{"formula": "CuP₄ (010) surface", "sg": "#2", "case": "from the bulk band edges", "xc": "ML-HSE", "ionization energy [eV]": 5.27}
{"formula": "FeGa2Sn", "sg": "P4/mmm", "xc": "ML-r²SCAN", "bulk modulus [GPa]": 78}
{"formula": "CaCu3Ga2", "sg": "P6/mmm", "case": "(10-11) surface", "xc": "ML-RPBE", "adsorption energy of COOH by RPBE [eV]": -0.89}
{"formula": "AlSbO4", "sg": "C2/c", "xc": "ML-r²SCAN", "electronic permittivity": 3.52}